Estimates, from a fitted model

Columns: ML-estimated band gap [eV]; ML-estimated total thermal conductivity [W/(m K)]; ML-estimated Debye temperature [K]
Sr2.63Ce0.67Sn0.33Sb2.37Se8 0.9, 0.470, 202
monoclinic Ga1.98Cu0.02O3 (space group C2/m, No. 12) 4.6, 14.8, 559
ScBiBa3S6 1.7, 0.66, 243
Li2BaSiS4 4.2, 1.95, 315
monoclinic GeTa2O6 (space group Cc, No. 9) 3.0, 2.53, 396
TiIr0.6Pd0.4Sb 1.2, 6.1, 283
BaCu2Sn0.6Ge0.4Se4 1.6, 0.68, 223
Zn3P1.9As0.1 1.3, 3.72, 337
MoS1.9O0.1 1.9, 48.9, 315
Ni2Al3Ca4N7 1.5, 4.85, 516
P2Pd3O8 2.4, 6.8, 295
VKP2O8 2.3, 2.52, 398
RuBr2.97Cl0.03 0.9, 1.07, 149
Cr3AlSr3As6 0.60, 1.90, 260
Rh6ZnTa2O15 1.9, 4.35, 407
Cs0.3Rb0.7HgBiSe3 1.4, 0.298, 129
BaAgK0.75Au0.25GeSe4 1.9, 0.441, 177
Cd3MgS4O12 4.9, 1.64, 318
AgAl0.25Ga0.75O2 2.6, 4.71, 395
BaTiSe0.3S2.7 0.37, 0.421, 277
antimony sulfochloride 2.3, 1.24, 186
VBr3O 1.7, 0.89, 139
PdSb2O6 1.6, 18.3, 465
Ag4Mn3Ge4Te13 0.61, 0.68, 153
MoAg3O4F 3.0, 0.82, 167
YLaSe3 1.6, 1.20, 241
Al0.6Y0.4N 4.0, 5.8, 602
NaZr2ZnCoF13 4.4, 1.52, 370
Cr2Na3P3O12 3.2, 3.66, 613
ZrRb2Cl4F2 5.1, 0.90, 193
Tl3Sr3BaBrF16 4.6, 0.93, 253
Rb2ZnGa4S8 3.5, 1.38, 246